# Output of a DFT surrogate for known or invented materials

ML-hybrid DFT (HSE06) gives amorphous Ti56La27Se17 oxide (remark: a learned potential made the glass) a predicted gap with tail states of 4.16 eV.